# Machine-learning estimates

At the ML-r2SCAN level, LaPd<sub>2</sub>SnAs (P4/nmm) shows a bare plasma frequency ω<sub>pl</sub> of 4.20 eV.
At the ML-r2SCAN level, Sc3SiSe2 (Immm) shows a bare plasma frequency ω<sub>pl</sub> of 3.89 eV.
According to ML-r2SCAN, Fe<sub>6</sub>Co<sub>5</sub>Ir (Immm) has a bare plasma frequency ω<sub>pl</sub> of 5.71 eV.
At the ML-r2SCAN level, VBi<sub>2</sub>Pd<sub>12</sub>Au<sub>3</sub> (C2/m) shows a bare plasma frequency ω<sub>pl</sub> of 3.05 eV.
According to ML-r2SCAN, Sn<sub>2</sub>P<sub>2</sub>Ir<sub>4</sub>Rh<sub>4</sub>Se<sub>3</sub> (Amm2) has a bare plasma frequency ω<sub>pl</sub> of 2.52 eV.
At the ML-r2SCAN level, Y<sub>2</sub>Ir<sub>4</sub>ZnAl<sub>3</sub> (P-4m2) shows a bare plasma frequency ω<sub>pl</sub> of 3.89 eV.
At the ML-r2SCAN level, SrMgRh (Pnma) shows a bare plasma frequency ω<sub>pl</sub> of 3.32 eV.
According to ML-r2SCAN, Pd<sub>3</sub>Sn<sub>2</sub>S<sub>2</sub> (I2<sub>1</sub>3) has a bare plasma frequency ω<sub>pl</sub> of 2.62 eV.